Surrogate-model predictions

crystal; method; work of separation W_sep [J m⁻²]
film of P-42m AgIn₅Se₈(001) on Pnma SrZrO₃(010); estimated r²SCAN+rVV10; 0.66